Estimates, from a fitted model

# ML-estimated bulk modulus B [GPa]; ML-estimated thermal conductivity κ [W/(m K)]; ML-estimated volume per atom [Å³]; ML-estimated rigidity modulus [GPa]; ML-estimated melting point [kelvin]
Y₀.₉₉₂La₀.₀₀₈Sb₀.₉₉₄P₀.₀₀₆O₄ is 158 4.68 12.70 68 2047
LiNi₀.₄Al₀.₀₉₉Ga₀.₀₀₁Co₀.₅O₂ is 137 5.5 8.52 73 1471
CaSr2Te3O11 is 86 2.04 14.15 41.3 1537
Sc₃Mo₂Co₃Sr₆O₂₁ is 147 2.44 12.25 71 1897
CsO₃ is 15.9 0.85 21.4 6.2 573
CuRu₂O₅.₂₅Ba₀.₇₅ is 179 2.89 11.57 62 1545
TlBrS is 19.5 0.51 29.3 8.4 594
Fe₂O₄La is 128 3.29 12.88 49.5 1755
Se₇Ru₃ is 140 7.8 17.84 90 1576
CsAuSe2O8 is 22.4 2.05 16.57 12.8 710
Nb₀.₅Ta₀.₅P is 214 18.5 15.76 121 2453
KFe₄P₁₂ is 135 9.8 14.36 106 1414
TeAsHO₅ is 41.4 1.77 12.64 25.6 799
CoCa₂BrO₃ (space group P4/nmm) is 76 3.17 14.95 38.0 1584
Cd₂Si is 63 7.4 21.9 33.3 854
Fe₂La₃Se₃Br₇ is 34.1 0.87 27.8 14.7 1085